Surrogate-model predictions

[ML-predicted HSE06] gallium(III) arsenide (GaAs), defect pair of an As-on-Ga antisite and a K dopant on a Ga site: binding energy of the complex (energy cost of separating the pair) for (As_Ga–K_Ga)⁺ formed from As_Ga²⁺ + K_Ga⁻ = 1.06 eV
[ML-HSE06] rhombohedral LaAlO3 (R-3c), B on Al's site next to Si on Al's site: binding energy of the complex (energy cost of separating the pair) for (B_Al–Si_Al)²⁺ formed from B_Al⁺ + Si_Al⁺ = 0.04 eV